| Crystal | Functional | Remark | Conduction band offset (Al0.9375Ga0.0625Sb relative to AlSb) [eV] |
|---|---|---|---|
| junction between AlSb and AlGaSb (Al fraction 0.9375), strained to In0.5Al0.5Sb (001) | ML-HSE06 with spin–orbit coupling | this method failed a lab check | 0.0 |